# Neural-network predictions for real and hypothetical materials

At the ML-r2SCAN with HSE06's shift level, glassy Y-Hf-Zr-Al-O (cation ratio Y:Hf:Zr:Al = 39:29:26:6) (remark: a learned potential made the glass; this method failed a lab check) shows an estimated Tauc bandgap Eg of 5.4 eV.

At the ML-r2SCAN with HSE06's shift level, glassy B-Si-P-O (cation ratio B:Si:P = 42:30:28) (remark: a learned potential made the glass; this method failed a lab check) shows an estimated Tauc bandgap Eg of 7.8 eV.

According to ML-r2SCAN with HSE06's shift, glassy indium-antimony-selenium (23 at.% In, 16 at.% Sb and 61 at.% Se) (remark: a learned potential made the glass; this method failed a lab check) has an estimated Tauc bandgap Eg of 1.4 eV.

At the ML-r2SCAN with HSE06's shift level, glassy Ca-doped Al2O3 (10 cation % Ca) (remark: a learned potential made the glass; this method failed a lab check) shows an estimated Tauc bandgap Eg of 5.5 eV.

At the ML-r2SCAN with HSE06's shift level, glassy germanium-arsenic-tellurium (40 at.% Ge, 33 at.% As and 27 at.% Te) (remark: a learned potential made the glass; this method failed a lab check) shows an estimated Tauc bandgap Eg of 0.4 eV.

According to ML-r2SCAN with HSE06's shift, amorphous Ba61Sb7Te32 (remark: a learned potential made the glass; this method failed a lab check) has an estimated Tauc bandgap Eg of 2.0 eV.

According to ML-r2SCAN with HSE06's shift, glassy Al41.4Ba4.1O31.1N23.4 (remark: a learned potential made the glass; this method failed a lab check) has an estimated Tauc bandgap Eg of 4.2 eV.

At the ML-r2SCAN with HSE06's shift level, glassy germanium-tellurium-selenium (28 at.% Ge, 64 at.% Te and 8 at.% Se) (remark: a learned potential made the glass; this method failed a lab check) shows an estimated Tauc bandgap Eg of 0.6 eV.

At the ML-r2SCAN with HSE06's shift level, amorphous Mn76Mg24 oxide (remark: a learned potential made the glass; this method failed a lab check) shows an estimated Tauc bandgap Eg of 3.7 eV.

According to ML-r2SCAN with HSE06's shift, glassy Al-Zn-W-O (cation ratio Al:Zn:W = 63:23:14) (remark: a learned potential made the glass; this method failed a lab check) has an estimated Tauc bandgap Eg of 4.4 eV.

At the ML-r2SCAN with HSE06's shift level, glassy Sn-Zn-Si-Hf-O (cation ratio Sn:Zn:Si:Hf = 56:19:18:7) (remark: a learned potential made the glass; this method failed a lab check) shows an estimated Tauc bandgap Eg of 2.9 eV.

At the ML-r2SCAN with HSE06's shift level, glassy Ti-Al-Ta-O (cation ratio Ti:Al:Ta = 42:29:29) (remark: a learned potential made the glass; this method failed a lab check) shows an estimated Tauc bandgap Eg of 4.3 eV.

At the ML-r2SCAN with HSE06's shift level, glassy indium-sulfur (26 at.% In and 74 at.% S) (remark: a learned potential made the glass; this method failed a lab check) shows an estimated Tauc bandgap Eg of 1.9 eV.

At the ML-r2SCAN with HSE06's shift level, glassy Ta-Hf-Ti-O (cation ratio Ta:Hf:Ti = 74:22:4) (remark: a learned potential made the glass; this method failed a lab check) shows an estimated Tauc bandgap Eg of 4.6 eV.

According to ML-r2SCAN with HSE06's shift, glassy germanium-tellurium-sulfur (32 at.% Ge, 27 at.% Te and 41 at.% S) (remark: a learned potential made the glass; this method failed a lab check) has an estimated Tauc bandgap Eg of 1.0 eV.

According to ML-r2SCAN with HSE06's shift, amorphous Ge24Te41Si35 (remark: a learned potential made the glass; this method failed a lab check) has an estimated Tauc bandgap Eg of 0.8 eV.

According to ML-r2SCAN with HSE06's shift, glassy germanium-tellurium-selenium (33 at.% Ge, 37 at.% Te and 30 at.% Se) (remark: a learned potential made the glass; this method failed a lab check) has an estimated Tauc bandgap Eg of 0.8 eV.

According to ML-r2SCAN with HSE06's shift, glassy tantalum-tellurium-sulfur (37 at.% Ta, 32 at.% Te and 31 at.% S) (remark: a learned potential made the glass; this method failed a lab check) has an estimated Tauc bandgap Eg of 1.8 eV.

According to ML-r2SCAN with HSE06's shift, glassy B-doped Ta2O5 (9 cation % B) (remark: a learned potential made the glass; this method failed a lab check) has an estimated Tauc bandgap Eg of 4.7 eV.

According to ML-r2SCAN with HSE06's shift, amorphous Al28Te50S22 (remark: a learned potential made the glass; this method failed a lab check) has an estimated Tauc bandgap Eg of 1.0 eV.

At the ML-r2SCAN with HSE06's shift level, glassy Zr-La-Hf-O (cation ratio Zr:La:Hf = 47:45:8) (remark: a learned potential made the glass; this method failed a lab check) shows an estimated Tauc bandgap Eg of 5.2 eV.

At the ML-r2SCAN with HSE06's shift level, glassy Si29Al9.7O38.6N22.7 (remark: a learned potential made the glass; this method failed a lab check) shows an estimated Tauc bandgap Eg of 5.5 eV.

According to ML-r2SCAN with HSE06's shift, glassy B-W-Al-P-O (cation ratio B:W:Al:P = 36:33:21:10) (remark: a learned potential made the glass; this method failed a lab check) has an estimated Tauc bandgap Eg of 4.5 eV.

According to ML-r2SCAN with HSE06's shift, glassy Al-Si-B-Ge-O (cation ratio Al:Si:B:Ge = 30:27:25:18) (remark: a learned potential made the glass; this method failed a lab check) has an estimated Tauc bandgap Eg of 5.6 eV.